Estimated by a model fitted to DFT

1. magnesium titanate (10−14)/silver(001) interface: ML-estimated r²SCAN+rVV10 (remark: this method failed a lab check: a work of adhesion's change between two substrates) reversible work per unit area to separate the interface into two free surfaces 0.73 J/m^2